Formula  Space group  System  Functional  Remark  Result
Ti5Zr2Rh3  P4/mmm  -  ML-DFT (r2SCAN)  -  bulk modulus B 147 GPa
indium (101) on a magnesium fluoride (101) substrate  -  -  ML-r2SCAN+rVV10  this method failed a lab check  reversible work per unit area to separate the interface into two free surfaces 0.32 J m-2
Er₃O₄Cl  Cmcm  O hopping between interstitial positions, ion charge: 2, path: the easiest  ML-r2SCAN on a learned potential's paths  -  E_mig 0.83 eV
gold  -  isolated Sc solute atom  ML-DFT (r2SCAN)  -  enthalpy of solution from the pure element -2.52 eV
Al₀.₆₈₇₅In₀.₃₁₂₅As/AlSb₀.₁₈₇₅As₀.₈₁₂₅ heterojunction, pseudomorphic on InP(001)  -  -  ML-HSE06 + SOC  this method failed a lab check  VBO (first layer − the second layer) -0.10 eV
TaScAuSe  P-3m1  (0001) surface  ML-DFT (r2SCAN)  -  E_vac − EF 5.16 eV
PbSnSe₄  P4₁22  -  ML-r2SCAN, quasi-harmonic to first order  -  average linear CTE at 300 K (r2SCAN) 12.1 ppm/°C
aluminum  -  isolated Si solute atom  ML-DFT (r2SCAN)  -  enthalpy of solution from the pure element 0.66 eV
silver containing dissolved fluorine at 900 kelvin  -  -  ML-DFT (r2SCAN)  -  ΔG_seg (bulk → GB) -0.58 eV
non-crystalline silicon calcium zirconium oxide (Si₀.₅₈Ca₀.₂₄Zr₀.₁₈O₁.₇₆)  -  -  ML-r2SCAN+rVV10  a learned potential made the glass  material density 3.07 g/cc
α-chromium metal  -  isolated Se solute atom  ML-DFT (r2SCAN)  -  enthalpy of solution from the pure element 1.61 eV
non-crystalline magnesium aluminum yttrium hafnium oxide (Mg₀.₃₈Al₀.₂₈Y₀.₁₇Hf₀.₁₇O₁.₃₉₅)  -  -  ML-r2SCAN+rVV10  a learned potential made the glass  E-modulus 132 GPa
rhodium (111)/bismuth telluride monolayer junction  -  -  ML-r2SCAN+rVV10  -  unrelaxed work of adhesion 1.89 J m-2
Ni₅ON₄  Immm  neutral N vacancy defect (VN), N-rich limit  ML-DFT (r2SCAN)  -  defect formation enthalpy ΔHf 0.01 eV
Ba₃Al₂Sn₃  Pnma  -  ML-DFT (r2SCAN)  -  ΔEf -0.61 eV atom⁻¹
c-BN (001)–yttrium monoselenide interface  -  -  ML-r2SCAN with HSE06 band edges  this method failed a lab check  n-type SBH 3.30 eV
InNbO3  Fd-3m  (311) surface  ML-DFT (r2SCAN)  -  E_surf 0.67 J m-2
non-crystalline H-Co (47 at.% Co, balance H, 1.626 g/cm3)  -  -  ML-DFT (r2SCAN)  a learned potential made the glass  ε(0) 10.7
orthorhombic perovskite SRO (010) deposited on cubic lanthanum aluminate (110)  -  -  ML-r2SCAN+rVV10  this method failed a lab check  work per unit area to separate the interface into two free surfaces 2.45 J m-2
NiAg₃Si₄  P2₁/m  Ni–Ag exchange defect, charge: 0  ML-DFT (r2SCAN)  -  antisite pair formation energy (nearby sites) 0.31 eV
C₇H₄Cl₂Te₄  P2₁/c  -  ML-r2SCAN+rVV10  -  predicted band gap Eg 1.28 eV
Eu₆Sc₄S₃O₉  C2  -  ML-DFT (r2SCAN)  without LO-TO splitting  highest optical phonon frequency at Γ 631 cm⁻¹
AlGaN₂ (000-1)–VCoSi interface  -  -  ML-r2SCAN with HSE06 band edges  this method failed a lab check  n-type SBH 1.89 eV
Ba₆TiO₈  Fm-3m  -  ML-DFT (r2SCAN)  -  ion-clamped dielectric constant (r²SCAN) 3.88